Estimates for ideal, clean interfaces

Within ML-estimated r2SCAN+rVV10, the interface between Cr(110) and MoB₂(101̄4) (remark: this method has passed no lab check, and failed one on pairs that react) is found to have a work of interfacial separation per unit area of 4.37 J/m².
the t-HfO₂(001)/K₂HgO₂(001) interface was studied in ML-estimated r2SCAN+rVV10, where its interface separation energy equals 0.33 J/m².
Within ML-estimated r2SCAN+rVV10, the In(110)/TaN(112̄0) [P6̄m2] interface is found to have an interface separation energy of 2.37 J/m².
Within ML-estimated r2SCAN+rVV10, the Cu₃NbSe₄(110)/SrTiO₃(110) interface is found to have an interface separation energy of 0.82 J/m².
R-3m HgIn(11-20) on P42/mnm GeO2(100) was studied in ML-estimated r2SCAN+rVV10 (remark: this method failed a lab check: work of separation), where its interface separation energy equals 0.58 J/m².
the LaRh₂(110)/Nb₃Sn(100) interface was studied in ML-estimated r2SCAN+rVV10, where its interface separation energy equals 4.03 J/m².
Within ML-estimated r2SCAN+rVV10, the WO₃(001)/AlGa₃N₄(010) [wurtzite (11-20)] interface is found to have an interface separation energy of 0.96 J/m².
Within ML-estimated r2SCAN+rVV10, the interface between Ti(0001) and MoSi-terminated Mo₃Si(001) (remark: this method has passed no lab check, and failed one on pairs that react) is found to have a work of interfacial separation per unit area of 4.75 J/m².